# Predictions of a model fitted to DFT for known or invented materials

the WSe2 monolayer–a-Zr0.7Hf0.3O1.22N0.52 interface was studied in ML-r2SCAN with hybrid band edges (remark: a learned potential made the glass; this method failed a lab check), where its conduction band offset (CBO, Zr0.7Hf0.3O1.22N0.52 relative to WSe2) equals 0.89 eV.

Within ML-r2SCAN with hybrid band edges, the GaN–a-Tm0.9Nb0.1O1.6 interface (remark: a learned potential made the glass; this method failed a lab check; 4f levels left out) is found to have a conduction band offset (CBO, Tm0.9Nb0.1O1.6 relative to GaN) of 1.38 eV.

the InAs–a-Al0.6Ti0.4O1.7 interface was studied in ML-r2SCAN with hybrid band edges (remark: a learned potential made the glass; this method failed a lab check), where its conduction band offset (CBO, Al0.6Ti0.4O1.7 relative to InAs) equals 2.63 eV.

amorphous Al0.5Ti0.5O1.27N0.32 on InGaAs2 was studied in ML-r2SCAN with hybrid band edges (remark: a learned potential made the glass; this method failed a lab check), where its conduction band offset (CBO, Al0.5Ti0.5O1.27N0.32 relative to InGaAs2) equals 1.63 eV.

amorphous Ge0.6Be0.4O1.6 on InSb was studied in ML-r2SCAN with hybrid band edges (remark: a learned potential made the glass; this method failed a lab check), where its conduction band offset (CBO, Ge0.6Be0.4O1.6 relative to InSb) equals 2.46 eV.

the MoSe2 monolayer–a-Zr0.6Al0.4O1.8 interface was studied in ML-r2SCAN with hybrid band edges (remark: a learned potential made the glass; this method failed a lab check), where its conduction band offset (CBO, Zr0.6Al0.4O1.8 relative to MoSe2) equals 1.63 eV.

the 4H-SiC–a-Al0.9Sc0.1O1.29N0.14 interface was studied in ML-r2SCAN with hybrid band edges (remark: a learned potential made the glass; this method failed a lab check), where its conduction band offset (CBO, Al0.9Sc0.1O1.29N0.14 relative to 4H-SiC) equals 0.96 eV.

the 4H-SiC–a-Al0.9Dy0.1S1.09N0.27 interface was studied in ML-r2SCAN with hybrid band edges (remark: a learned potential made the glass; this method failed a lab check; 4f levels left out), where its conduction band offset (CBO, Al0.9Dy0.1S1.09N0.27 relative to 4H-SiC) equals 0.79 eV.

the InGaP2–a-Al0.7Zr0.3O1.65 interface was studied in ML-r2SCAN with hybrid band edges (remark: a learned potential made the glass; this method failed a lab check), where its conduction band offset (CBO, Al0.7Zr0.3O1.65 relative to InGaP2) equals 2.14 eV.

Within ML-r2SCAN with hybrid band edges, the GaN–a-Y0.8Mg0.2O1.4 interface (remark: a learned potential made the glass; this method failed a lab check) is found to have a conduction band offset (CBO, Y0.8Mg0.2O1.4 relative to GaN) of 1.35 eV.

the SiGe3–a-Si2Ta2O9 interface was studied in ML-r2SCAN with hybrid band edges (remark: a learned potential made the glass; this method failed a lab check), where its conduction band offset (CBO, Si2Ta2O9 relative to SiGe3) equals 1.70 eV.

Within ML-r2SCAN with hybrid band edges, amorphous Nb0.6Hf0.4O1.4N0.6 on Si (remark: a learned potential made the glass; this method failed a lab check) is found to have a conduction band offset (CBO, Nb0.6Hf0.4O1.4N0.6 relative to Si) of -0.07 eV.